# Neural-network predictions for real and hypothetical materials

Formula & Symmetry & Theory & Shear modulus [GPa] \\
\hline
Pr3Ni2RuSb3 (praseodymium nickel ruthenium antimonide) & P-31c & ML-DFT-r2SCAN & 43.1 \\
YAl3Te9Ir3Pd4 & P4/mmm & ML-DFT-r2SCAN & 37.5 \\
VTl5Ba2Rb8Te16 & P-42m & ML-r²SCAN+rVV10 & 8.7 \\
MgCaPO3N & P6_3 & ML-DFT-r2SCAN & 50 \\